## Nb₂As₃(100) surface (No. 12)
ML-r2SCAN results
adsorption energy of O by r2SCAN: 0.07 eV

## YSc₃C₃(100) surface (No. 17)
ML-RPBE results
adsorption energy of C by RPBE: 1.51 eV

## YTaC₂(110) surface (No. 123)
ML-RPBE results
adsorption energy of O by RPBE: -0.46 eV

## LaOsGe₃(001) surface (No. 107)
ML-r2SCAN results
adsorption energy of Cl by r2SCAN: -2.17 eV

## K₂Cr₃Te₆(801̄) surface (No. 12)
ML-RPBE results
adsorption energy of CO by RPBE: -0.44 eV

## Sn₅S₂I₆(100) surface (No. 12)
ML-BEEF-vdW, on RPBE's structures results
adsorption energy of O by BEEF-vdW: 1.59 eV

## CrZn₇(100) surface (No. 225)
ML-RPBE results
adsorption energy of H by RPBE: 0.14 eV

## Ag₅S₂(100) surface (No. 15)
an ML model of the study of adsorption in HSE06+D4 (starting from r2SCAN's structures) results
adsorption energy of O by HSE06+D4: 2.46 eV

## MgTa3Fe8 (P3m1), (11-20) surface
ML-RPBE results
adsorption energy of CO by RPBE: -2.01 eV

## Ti₅AlPb₂(001) surface (No. 140)
ML-RPBE results
adsorption energy of H by RPBE: -0.82 eV

## Fr₄TiSe₄(102) surface (No. 121)
an ML model of the study of adsorption in HSE06+D4 (starting from r2SCAN's structures) results
adsorption energy of F by HSE06+D4: -0.13 eV

## Sc₇Pt₂₂Zn₇(201̄) surface (No. 12)
ML-r2SCAN results
adsorption energy of H by r2SCAN: -0.69 eV

## Ta₅NbRu₆(013) surface (No. 71)
ML-r2SCAN results
adsorption energy of H by r2SCAN: -0.96 eV

## Ti₂RhC₃(112̄0) surface (No. 164)
ML-RPBE results
adsorption energy of S by RPBE: -1.89 eV

## Hf7SiO16 (P63/mmc), (10-13) surface
ML-RPBE results
adsorption energy of H by RPBE: 0.63 eV

## Mg₃Ta₄Ti₆InRu₂(011) surface (No. 4)
ML-RPBE results
adsorption energy of H by RPBE: -0.85 eV

## Y₂Mo₂Cu₂C₃(0001) surface (No. 164)
ML-RPBE results
adsorption energy of N by RPBE: 0.41 eV

## MgHg₄S₅(112̄0) surface (No. 156)
an ML model of the study of adsorption in HSE06 (starting from r2SCAN's structures) results
adsorption energy of H by HSE06: 0.52 eV

## GdInCu2Ge2As6 (I-4), (110) surface
ML-RPBE results
adsorption energy of CO by RPBE: -0.48 eV

## Ti₂PtZn₃(100) surface (No. 65)
ML-r2SCAN results
adsorption energy of O by r2SCAN: -2.54 eV

## AlTi2Ni9 (R-3m), (01-12) surface
ML-RPBE results
adsorption energy of H by RPBE: -0.72 eV

## Hf₃TeS₅(112̄1) surface (No. 156)
an ML model of the study of adsorption in HSE06 (starting from r2SCAN's structures) results
adsorption energy of Cl by HSE06: -0.70 eV

## Ni4GeB (Pnma), (101) surface
an ML model of the study of adsorption in HSE06 (starting from r2SCAN's structures) results
adsorption energy of H by HSE06: -0.74 eV

## Tb₄Sb₃Te(111) surface (No. 221)
ML-RPBE results
adsorption energy of O by RPBE: -1.27 eV